- P21/c Pt5Se4(001) on Fddd Sc2S3(001): ML-r2SCAN+rVV10 with HSE06 band edges (remark: this method failed a lab check) barrier height Φ_Bp 1.14 eV
- cubic Nb₃Ge(111) contact on cubic ZnS(111)B, coincidence cell 3: ML-r2SCAN+rVV10 with HSE06 band edges (remark: this method failed a lab check) barrier height Φ_Bp 1.95 eV
- full-Heusler Co₂FeAl(100) contact on antifluorite Na₂Te(111): ML-r2SCAN+rVV10 with HSE06 band edges (remark: this method failed a lab check) barrier height Φ_Bp 2.49 eV
- cubic LaTe(100) contact on cubic GeTe(100): ML-r2SCAN+rVV10 with HSE06 band edges (remark: this method failed a lab check) barrier height Φ_Bp 0.25 eV
- face-centered cubic Pd(110) contact on cubic Bi₄Si₃O₁₂(110): ML-r2SCAN+rVV10 with HSE06 band edges (remark: this method failed a lab check) barrier height Φ_Bp 2.34 eV
- tetragonal ZrH₂(112) contact on rhombohedral CaSnF₆(011̄2): ML-r2SCAN+rVV10 with HSE06 band edges (remark: this method failed a lab check) barrier height Φ_Bp 7.43 eV
- trigonal Ti₆O(0001) contact on rhombohedral Al₂O₃(0001): ML-r2SCAN+rVV10 with HSE06 band edges (remark: this method failed a lab check) barrier height Φ_Bp 4.82 eV
- Fd-3m HfW2(110) on Pnma SrCO3(001): ML-r2SCAN+rVV10 with HSE06 band edges (remark: this method failed a lab check) barrier height Φ_Bp 5.18 eV
- P213 CoSi(111) on P63mc AlN(10-10): ML-r2SCAN+rVV10 with HSE06 band edges (remark: this method failed a lab check) barrier height Φ_Bp 2.95 eV
- bcc Cs(110) contact on trigonal La₂O₃(0001): ML-r2SCAN+rVV10 with HSE06 band edges (remark: this method failed a lab check) barrier height Φ_Bp 4.40 eV
- cubic Nb₃Pt(111) contact on tetragonal AgTaF₆(001): ML-r2SCAN+rVV10 with HSE06 band edges (remark: this method failed a lab check) barrier height Φ_Bp 3.89 eV
- MgCu2-type YPt₂(110) contact on cubic Y₂Ti₂O₇(110): ML-r2SCAN+rVV10 with HSE06 band edges (remark: this method failed a lab check) barrier height Φ_Bp 3.89 eV
- P213 CoSi(110) on Pbca ZnSb(010): ML-r2SCAN+rVV10 with HSE06 band edges (remark: this method failed a lab check) barrier height Φ_Bp 0.05 eV
- body-centered cubic Nb(110) contact on orthorhombic LaYO₃(001): ML-r2SCAN+rVV10 with HSE06 band edges (remark: this method failed a lab check) barrier height Φ_Bp 4.33 eV
- Fd-3m PrMg2(100) on P4/nmm LaOCl(001): ML-r2SCAN+rVV10 with HSE06 band edges (remark: this method failed a lab check; 4f levels left out) barrier height Φ_Bp 4.82 eV
- inverse perovskite Ti₃InN(111) contact on cubic SiGe(110): ML-r2SCAN+rVV10 with HSE06 band edges (remark: this method failed a lab check) barrier height Φ_Bp 0.29 eV